Machine-learning estimates, not calculations

[ML-r2SCAN+rVV10] Pnma NiGe(001) on P63/mmc Nd(0001): work of separation (WoS) = 2.9 J m-2
[ML-r2SCAN+rVV10] Os (0001) on a brookite-structured TiO2 (001) substrate (remark: this method failed a lab check: a work of adhesion's change between two substrates): interfacial cleavage energy = 1.5 J m-2